Approximate values from a learned model for possibly hypothetical materials (not simulated directly):

Ca2Al3GaO8 (space group P6322) by ML-r2SCAN+rVV10 => hole mass 4.5 m₀
1T-TaSe₂/ML arsenene junction by ML-r2SCAN+rVV10 with HSE06 band edges (remark: this method failed a lab check) => n-SBH 1.26 eV
amorphous Ge26Te25Si15Se34 by ML-r2SCAN+rVV10 (remark: a learned potential made the glass) => E_form -0.13 eV atom⁻¹
TiC (space group Fm-3m) by ML-PBEsol + SOC => electrical resistivity at 300 K 12.1 micro-ohm cm
Sr₃In₂P₄ (space group Pnnm), oxygen-on-phosphorus substitution (O_P) by ML-DFT-HSE06 (remark: further charges may be stable) => (0/-) thermodynamic transition level above the valence band edge 1.10 eV
Er₁₅CuSn₆Te₆Se₂ (space group P-4m2) by ML-DFT-r2SCAN => shear modulus G 40.6 GPa
Li₂Fe₅Zn₅ (space group C2/m) by ML-DFT-r2SCAN => electrical resistivity at 300 K 19.1 micro-ohm cm
largely disordered CuTi/amorphous ZrO₂ interface by ML-DFT-r2SCAN (remark: a learned potential made the glass; this method failed a lab check) => effective work function 3.71 eV